Predictions of a model fitted to DFT (not calculations)

With ML-HSE06 hybrid DFT, we obtain for MgZnHf2O6 in R3 an electronic polarizability αe of 13 Å³ per formula unit.

With ML-HSE06 hybrid DFT, we obtain for Be₄WO₇ in F4̄3m an electronic polarizability αe of 12 Å³ per formula unit.

Calculations on K₃TiF₇ in P4/mbm with ML-HSE06 hybrid DFT yield an electronic polarizability αe of 11 Å³ per formula unit.

Calculations on CaNiMgO(PO₄)₂ in Pnma with ML-HSE06 hybrid DFT yield an electronic polarizability αe of 17 Å³ per formula unit.

With ML-r2SCAN and r2SCAN+rVV10, we obtain for As2SeS2 in P21/c an electronic polarizability αe of 21 Å³ per formula unit.

With ML-r2SCAN+U and HSE06, we obtain for Mn2GaSbO6 in P21/c an electronic polarizability αe of 13 Å³ per formula unit.

Calculations on Cs2LiErF6 in Fm-3m with ML-HSE06 hybrid DFT yield an electronic polarizability αe of 12 Å³ per formula unit.

Calculations on RbLiHfF₆ in P3̄1c with ML-HSE06 hybrid DFT yield an electronic polarizability αe of 8 Å³ per formula unit.

Calculations on RhPO₄ in C2/m with ML-r2SCAN meta-GGA yield an electronic polarizability αe of 8 Å³ per formula unit.

With ML-r2SCAN+U and HSE06, we obtain for Ca2Ta3O8 in C2/m an electronic polarizability αe of 24 Å³ per formula unit.

With ML-r2SCAN meta-GGA, we obtain for ZnAl2SiN4 in I-42m an electronic polarizability αe of 11 Å³ per formula unit.

With ML-r2SCAN meta-GGA, we obtain for PbTiO₄ in Fm3̄ an electronic polarizability αe of 12 Å³ per formula unit.

With ML-HSE06 hybrid DFT, we obtain for Ni6H15BrI3NaO3 in P31c an electronic polarizability αe of 38 Å³ per formula unit.

Calculations on Sc₂₁ZnCu₇O₄₄ in Pca2₁ with ML-HSE06 hybrid DFT yield an electronic polarizability αe of 60 Å³ per formula unit.

Calculations on BaCaMgTe₃ in Fm3̄m with ML-HSE06 hybrid DFT yield an electronic polarizability αe of 30 Å³ per formula unit.

With ML-HSE06 hybrid DFT, we obtain for Cr₄Si₂O₇Cl₂ in Pc an electronic polarizability αe of 21 Å³ per formula unit.

With ML-HSE06 hybrid DFT, we obtain for MgCd2S3 in Imm2 an electronic polarizability αe of 19 Å³ per formula unit.

With ML-r2SCAN meta-GGA, we obtain for Ca₄In₆CrO₁₆ in I4̄ an electronic polarizability αe of 45 Å³ per formula unit.

Calculations on CdBi₂O₄ in R3̄m with ML-HSE06 hybrid DFT yield an electronic polarizability αe of 16 Å³ per formula unit.

Calculations on Nd₃TeO₆(BO₃) in P6₃ with ML-r2SCAN meta-GGA yield an electronic polarizability αe of 21 Å³ per formula unit.

With ML-r2SCAN+U and HSE06, we obtain for Ni₂MoGe₂O₇ in P4̄2₁m an electronic polarizability αe of 19 Å³ per formula unit.

With ML-HSE06 hybrid DFT, we obtain for Ca₄N₂S in Cmcm an electronic polarizability αe of 19 Å³ per formula unit.

Calculations on KMn3SiO6 in R3 with ML-HSE06 hybrid DFT yield an electronic polarizability αe of 16 Å³ per formula unit.

Calculations on SrVO(PO₄) in C2/c with ML-HSE06 hybrid DFT yield an electronic polarizability αe of 11 Å³ per formula unit.